Q: What does ML-r2SCAN meta-GGA give for ZnAl4As4Se (R3m)?
A: The highest thickness coupling coefficient k_t² is 0.0 %.

Q: What does ML-r²SCAN+rVV10 give for CH<sub>5</sub>FO<sub>4</sub>NSc (P2<sub>1</sub>2<sub>1</sub>2<sub>1</sub>, #19)?
A: The max. phononic bandgap width is 1481 1/cm.